| compound | theory | remark | Φ_m,eff [eV] |
|---|---|---|---|
| alumina–NbZr interface, with 2 interfacial O atoms per nm² | ML-r2SCAN | a learned potential made the glass; this method failed a lab check | 3.7 |
| hafnium silicate–AlCo interface | ML-r2SCAN | a learned potential made the glass; this method failed a lab check | 4.1 |
| zirconia–crystalline Sb3ZrN4 interface, with 4.5 interfacial O atoms per nm² | ML-r2SCAN | a learned potential made the glass; this method failed a lab check | 4.4 |
| silica–crystalline TaWN2 interface | ML-r2SCAN | a learned potential made the glass; this method failed a lab check | 4.8 |
| Ti3Nb on amorphous Al2O3 with 4.5 O/nm² between them | ML-r2SCAN | a learned potential made the glass; this method failed a lab check | 3.8 |
| hafnium silicate–largely disordered Tl3Hf interface, with 2 interfacial O atoms per nm² | ML-r2SCAN | a learned potential made the glass; this method failed a lab check | 4.2 |
| largely disordered Hf3Cu on amorphous ZrO2 | ML-r2SCAN | a learned potential made the glass; this method failed a lab check | 3.6 |
| hafnium silicate–LaZn interface | ML-r2SCAN | a learned potential made the glass; this method failed a lab check | 3.7 |
| zirconia–zirconium nitride interface | ML-r2SCAN | a learned potential made the glass; this method failed a lab check | 3.5 |
| zirconia–Ti3Fe interface, with 7 interfacial O atoms per nm² | ML-r2SCAN | a learned potential made the glass; this method failed a lab check | 3.7 |
| alumina–HfTi interface | ML-r2SCAN | a learned potential made the glass; this method failed a lab check | 3.7 |
| alumina–crystalline AlOs interface | ML-r2SCAN | a learned potential made the glass; this method failed a lab check | 4.4 |